Machine-learning estimates, not calculations

alpha-quartz GeO2, Hf on Ge's site next to interstitial Co by estimated HSE06 → fixed-charge binding energy (q = +1) 0.22 eV
orthorhombic Si2N2O, vacancy on the Si sublattice adjacent to Zr occupying one Si site by ML-HSE06 (remark: shallow levels aren't counted) → charge transition level (-2/-3) below the conduction band minimum 2.52 eV
low quartz (SiO2), pair made of cadmium replacing silicon and vanadium at an interstitial site by surrogate hybrid DFT (HSE06) → binding energy (positive if they attract) (Cd_Si(0) + vanadium_i(+2) → Cd_Si–vanadium_i(+2)) 2.39 eV
SiC, La on C moving with a neighbouring V_C [+3], 3C by ML-estimated r2SCAN → long-range migration barrier 5.87 eV
wurtzite AlN (space group P63mc), Zr_Al substitutional defect and a single O atom replacing N on neighbouring sites by ML-HSE06 → pair binding energy at total charge +2 -0.6 eV
wurtzite GaN (space group P63mc), C substituting for N directly beside the Na interstitial by ML-HSE06 → pair binding energy for a Fermi level at the valence band's top -0.13 eV
HfZrO4 (space group Pc), Sc in place of one Hf atom beside Mn on the Hf site, an ordered alloy by ML-estimated HSE06 (remark: shallow levels aren't counted) → E(-2/-3) − E_VBM 3.02 eV
cubic BN, Ca_B-Ge_B complex by estimated HSE06 (remark: shallow levels aren't counted) → ε(0/-2) referenced to the valence band edge 5.77 eV
corundum (Al2O3), C at an interstitial site immediately neighbouring one Br atom in place of a host O atom by ML-predicted HSE06 (remark: shallow levels aren't counted) → transition level above valence band (+1/0) 4.64 eV
zinc-blende InP, S_P-Zr_In complex by estimated HSE06 (remark: shallow levels aren't counted) → position of the +2/0 level above the VBM 1.28 eV
fluorite CaF2, first-neighbour pair formed by Li occupying one Ca site and a single P atom replacing Ca by ML-estimated HSE06 (remark: shallow levels aren't counted) → E(+3/+2) − E_VBM 0.49 eV
SiGe, ordered as zinc blende (the real alloy is random), nearest-neighbour pair of an extra F atom between lattice sites and O at a site normally held by Ge by ML-estimated HSE06 → binding energy with pair and constituents neutral 2.35 eV